Formula; Space group; System; Theory; Remark; Result
Ti3Cr2Ba3O12; C2/m, #12; -; ML-r²SCAN+U; without LO-TO splitting; ω_max(Γ) 826 cm⁻¹
amorphous Si33Ge13Te44S10; -; -; ML-r²SCAN+rVV10; a learned potential made the glass; energy of formation ΔEf -0.03 eV/atom
amorphous SiO2/HfO2 interface with 10.9×10¹⁴ cations per cm² (50% Tc, 50% Zr) added as an oxide layer; -; -; ML-r2SCAN; "a learned potential made the glass; this method failed a lab check; the HfO2 is largely crystalline"; ΔVt -0.204 V
Ga2Zn2MgLa2; R-3m, #166; -; ML-r2SCAN; -; plasma frequency 2.69 eV
Ni(111) on Re-ended ReB2(0001) (rhenium diboride structure); -; -; ML-r²SCAN+rVV10; this method failed a lab check; interfacial work of separation 5.14 J m-2
Ca2AsPO7; Cm; (13-2) surface; ML-r2SCAN; -; γ_surf 0.80 J m-2
Ca2Si7O16; R-3, #148; point defect Vac_Si; ML-r²SCAN with HSE06 band edges; further charges may be stable; (+/0) charge transition level above the VBM 1.44 eV
CaZn2WN4; Pmn21; interstitial N; ML-r²SCAN with HSE06 band edges; further charges may be stable; acceptor ionization energy (0/-) 2.08 eV
bilayer CuC2S2O6F6; -; -; ML-r²SCAN+rVV10; this method failed a lab check; work of adhesion 0.162 J m-2
Tb4LaS6; Cmcm, #63; -; ML-r2SCAN; -; formation energy -2.41 eV/atom
SrCaAsF; P4/nmm; -; ML-r²SCAN+rVV10; -; average electron effective mass 0.48 m_0
NiLi6H8; Fm-3m, #225; -; ML-r²SCAN+U; -; effective mass (holes) 0.74 m_0
ZrMo3O6; Pmn21; (011) surface; ML-r2SCAN; -; γ_surf 1.60 J m-2
amorphous (Ga2O3)0.469(BaO)0.385(Nb2O5)0.069(SrO)0.077; -; -; ML-r²SCAN+rVV10; a learned potential made the glass; energy of formation ΔEf -2.46 eV/atom
Tc2Cr2Tl2Zr13Ca4; C2, #5; -; ML-r2SCAN; -; predicted E_gap 0.00 eV
AuSe2; P-3m1, #164; -; ML-r²SCAN+rVV10; -; average linear thermal expansion coefficient at room temperature 15.1 ppm/°C